# Approximate values from a learned model for real and hypothetical materials (not first-principles results)

| Formula | Functional | Remark | Energy of formation (E_form) [eV/atom] |
|---|---|---|---|
| amorphous Se-Te-As-Si (27 at.% Te, 24 at.% As and 10 at.% Si, balance Se) | ML-r²SCAN+D3 | a learned potential made the glass | -0.06 |
| amorphous Se-Ge-Si (28 at.% Ge and 10 at.% Si, balance Se) | ML-r²SCAN+D3 | a learned potential made the glass | -0.24 |
| amorphous Si19Te73Se8 | ML-r²SCAN+D3 | a learned potential made the glass | 0.01 |
| amorphous Si26.4Sc11.8O44.5N17.3 | ML-DFT-r2SCAN | a learned potential made the glass | -2.55 |
| amorphous Te-Si-Sb-Se-Ge (24 at.% Si, 19 at.% Sb, 16 at.% Se and 14 at.% Ge, balance Te) | ML-r²SCAN+D3 | a learned potential made the glass | 0.00 |
| amorphous Ge-Te-Sb (32 at.% Te and 17 at.% Sb, balance Ge) | ML-r²SCAN+D3 | a learned potential made the glass | 0.05 |
| amorphous S-Si-Ge-Te (34 at.% Si, 15 at.% Ge and 15 at.% Te, balance S) | ML-r²SCAN+D3 | a learned potential made the glass | -0.24 |
| amorphous Ge19S47Se34 | ML-r²SCAN+D3 | a learned potential made the glass | -0.10 |